Learned estimates of DFT results for possibly hypothetical materials (not simulated directly):

We ran ML-DFT (r2SCAN) on Ba3 Ca1 Hf4 O12 (#6) and found that its electron Frohlich coupling is 2.54.
When In2 Ir3 V2 (#166) is calculated with ML-DFT (r2SCAN), the interband ε2 (1.5 eV) is 24.4.
We ran ML-DFT (r2SCAN) on Mn1 Nb1 Rh6 (#123) and found that its elastic constant (C33) is 367 GPa.
When Au2 Ba1 Zn2 (#139) is calculated with ML-DFT (r2SCAN), the absorption of a small sphere in water (700 to 1350 nm) is 5.17 μm²/μm³.
When Ba1 Bi1 Zn1 (#187) is calculated with ML-DFT (r2SCAN), the elastic constant (C44) is 19.5 GPa.
When Na2Li3Sm5Sn5 (P63mc) is calculated with ML-DFT (r2SCAN), the resistivity times mean free path along worst axis is 230 ×10⁻¹⁶ Ω m².
We ran ML-DFT (r2SCAN) on La4RhSi3 (Pmm2) and found that its cohesive energy with spin-orbit coupling is 5.10 eV/atom.
When O5 Sc2 Ti1 (#2) is calculated with ML-PBE0, the volume is 11.8 Å³ per atom.